Surrogate-model predictions

| crystal | method | remark | W_sep [J/m^2] |
|---|---|---|---|
| In(110) [I4/mmm]/La3TaO7(100) [Cmcm] junction | ML-r2SCAN+rVV10 | this method failed a lab check: work of separation | 0.92 |
| RaF2(111) [Fm-3m]/GaSb(111)B [F-43m] junction | ML-r2SCAN+rVV10 | - | 0.92 |
| Ba(110)/TiSi(001) (FeB structure) interface | ML-r2SCAN+rVV10 | this method has passed no lab check, and failed one on pairs that react | 1.55 |
| WS2(0001) [P6_3/mmc]/AgCoO2(0001) [P6_3/mmc] junction | ML-r2SCAN+rVV10 | - | 0.95 |